Surrogate-model predictions

Within ML-r2SCAN, Sn interstitial migration in 4H-CSi (4+ charge state) is found to have a migration barrier of 3.65 eV. Re on Al's site next to Sn on Al's site in wurtzite AlN (P63mc) was studied in ML-predicted HSE06, where its pairing energy for neutral pair from neutral constituents (> 0 is attractive) equals 0.92 eV. The $\mathrm{Lu_{Hf}}$-$\mathrm{Al_{Hf}}$ complex in ferroelectric orthorhombic HfO$_2$ was studied in ML-estimated HSE06 (remark: shallow levels aren't counted), where its trap level E$_t$ − E$_v$ (2+/+) equals 0.39 eV. Within ML-predicted HSE06, the $\mathrm{W_{Zr}}$-$\mathrm{Ge_{Zr}}$ complex in m-O$_2$Zr is found to have a pairing energy for $\mathrm{Ge_{Zr}}$ (q = -2) + $\mathrm{W_{Zr}}$ (q = -1) -> ($\mathrm{Ge_{Zr}}$–$\mathrm{W_{Zr}}$) (q = -3) (> 0 is attractive) of -0.25 eV.